Crystal & Method & Remark & Young's modulus [GPa] \\
\hline
amorphous Fe81Co12Ta7 & ML-DFT-r2SCAN & a learned potential made the glass; the modulus is about 15% above a fully relaxed glass's & 153 \\
amorphous Ba35Sn21Te44 & ML-r2SCAN+rVV10 & a learned potential made the glass & 27.2 \\
non-crystalline Hf₀.₈₂Si₀.₁₃Zr₀.₀₅O₂ & ML-r2SCAN+rVV10 & a learned potential made the glass & 138 \\
non-crystalline AlSrOxNy (Al:Sr = 51:49, O:N = 66:34) & ML-r2SCAN+rVV10 & a learned potential made the glass & 89 \\
non-crystalline ZrLaPOxNy (Zr:La:P = 56:40:4, O:N = 88:12) & ML-r2SCAN+rVV10 & a learned potential made the glass & 104 \\
non-crystalline P₀.₅₆Hf₀.₄₄O₂.₂₈ & ML-r2SCAN+rVV10 & a learned potential made the glass & 72 \\
a-B₅Co₈₄Hf₁₁ & ML-DFT-r2SCAN & a learned potential made the glass; the modulus is about 15% above a fully relaxed glass's & 151 \\
amorphous Nb35Zr32La26Bi7 oxide & ML-r2SCAN+rVV10 & a learned potential made the glass & 92 \\